Estimates, from a fitted model

For each compound: ML-estimated index of refraction; ML-estimated thermal conductivity [W/(m K)]; ML-estimated highest zone-center phonon frequency [cm⁻¹]; ML-estimated hardness [GPa]; ML-estimated atomic volume [Å³ per atom]
Ba3Co2O5F2 = 2.0 1.82 664 4.71 15.7
PbWSe4 = 3.7 0.96 309 1.25 26
AlPd2HO6 = 2.6 8.6 1409 11.9 10.0
In2W2CrO10 = 2.2 4.09 885 9.2 11.5
GeS0.77Se0.23 = 3.5 1.46 307 1.47 21
Ba0.97Pr0.03SnO3 = 2.1 7.7 678 9.6 14.0
NiBrF = 1.9 4.39 433 1.98 17.6
Rb3GaCl6 = 1.6 0.63 324 0.81 31
Mg0.06Ba0.94F2 (Fm-3m) = 1.5 3.62 324 1.37 18.9
Rb3ZnBr5 = 1.6 0.65 193 0.380 36
In2C3O9 (P63/m) = 1.7 4.11 1689 3.42 12.1
Y2TeO2 = 2.5 5.01 496 5.3 19.0
YLiS2 = 2.3 3.29 326 2.60 21
TeH8Br6N2 = 2.0 0.83 2308 0.71 18.0
aluminium monoselenide = 2.7 14.3 445 1.82 24
Sr0.9Ba2.1Ga2O6 = 1.9 1.75 725 5.6 16.3
K0.95Na0.05FeS2O8 = 1.7 3.35 1251 4.39 13.6
TiZn2H2O5 = 1.8 2.44 2253 4.55 10.9
MgB2F8 = 1.3 4.18 1117 2.98 12.1
PbSb6Te10 = 5.7 1.00 158 0.59 32
Pb0.9Cd0.1F2 = 1.8 0.77 352 1.34 16.6
Sr0.129Ba0.514Zn0.0271Pb0.33F2 = 1.6 0.93 406 1.74 17.1
NaRu2(PS4)3 (R-3c) = 2.6 2.42 620 2.70 22
Dy3Bi5O12 = 2.3 1.52 649 4.27 16.0